Task: estimate the ML-HSE06 hybrid DFT result for Al3(PO4)2F3·7H2O [P-1].
Answer: predicted bandgap energy 7.4 eV

Task: estimate the ML-r2SCAN meta-GGA result for amorphous Si46Co33B21 (remark: a learned potential made the glass).
Answer: mass density ρm 5.4 g/cm^3